Properties predicted by machine learning for real and hypothetical materials (not calculations)

## (10-1) ordered Sr0.5Ca1.5Ge0.5Sn0.5 surface (P21/m, monoclinic)
an ML model of the study of adsorption in HSE06 (starting from r²SCAN's structures) results
ΔE_O* (HSE06): -1.6 eV